# Machine-learning estimates for real and hypothetical materials (not simulated directly)

Tl2HfTe3 (P21/m); ML-r2SCAN+rVV10 and r2SCAN; hole polaron binding: 10.7 meV
Fe2O2(SeO4) (Ccce); ML-DFT (r2SCAN); hole polaron binding: 221 meV
GaAu3O6 (C2/m, no. 12); ML-DFT (r2SCAN); hole polaron binding: 72 meV
BaCaSi (Pnma); ML-DFT (r2SCAN); hole polaron binding: 20.4 meV
ZnCO3·5H2O (P1, no. 1); ML-DFT (r2SCAN); hole polaron binding: 493 meV
ZnIn4HgTe6Se2 (P1, no. 1); ML-r2SCAN+rVV10 and r2SCAN; hole polaron binding: 12.1 meV
Ra2ZnMoO6 (Fm-3m); ML-DFT (r2SCAN); hole polaron binding: 217 meV
LaCuZnAs2 (P3m1, no. 156); ML-DFT (r2SCAN); hole polaron binding: 6.8 meV
Li7Eu7SiB21S43 (Amm2, no. 38); ML-DFT (r2SCAN); hole polaron binding: 149 meV
Y3Cu3TeSeS4 (P21/m, no. 11); ML-DFT (r2SCAN); hole polaron binding: 31 meV
TbRhO3 (Pnma, no. 62); ML-r2SCAN+U; hole polaron binding: 74 meV
Ag2CdGeSe4 (Pna21, no. 33); ML-DFT (r2SCAN); hole polaron binding: 14.9 meV
BaSn2P2 (P42mc, no. 105); ML-DFT (r2SCAN); hole polaron binding: 14.2 meV
BaIn2TiO6 (R3); ML-DFT (r2SCAN); hole polaron binding: 329 meV
Ag2CuNbO4 (P1, no. 1); ML-DFT (r2SCAN); hole polaron binding: 140 meV
BAu3O6 (P63mc); ML-DFT (r2SCAN); hole polaron binding: 77 meV
Cu2ZnSiTe3S (Cm, no. 8); ML-DFT (r2SCAN); hole polaron binding: 7.9 meV
LaNiBi (F-43m, no. 216); ML-DFT (r2SCAN); hole polaron binding: 1.78 meV
YSr3BiO6 (R-3c, no. 167); ML-DFT (r2SCAN); hole polaron binding: 243 meV
CuC6H8O4·2H2O (P-1, no. 2); ML-DFT (r2SCAN); hole polaron binding: 240 meV
Ba2Na2Tl2FeSe7 (Cm, no. 8); ML-r2SCAN+rVV10 and r2SCAN; hole polaron binding: 54 meV
HgAl2Se4 (I-4, no. 82); ML-r2SCAN+rVV10 and r2SCAN; hole polaron binding: 38 meV
YInO2Te (P21/m, no. 11); ML-DFT (r2SCAN); hole polaron binding: 72 meV
lanthanum fluoride selenide (LaSeF) (P63/mmc, no. 194); ML-DFT (r2SCAN); hole polaron binding: 81 meV